TaMo/SiO<sub>2</sub> stack; ML-r²SCAN (remark: a learned potential made the glass); work per unit area to separate the interface without relaxation 2.15 J/m2
Y<sub>3</sub>Os/Al<sub>2</sub>O<sub>3</sub> stack, with 4.5 interfacial O atoms per nm²; ML-r²SCAN (remark: a learned potential made the glass); work per unit area to separate the interface without relaxation 3.13 J/m2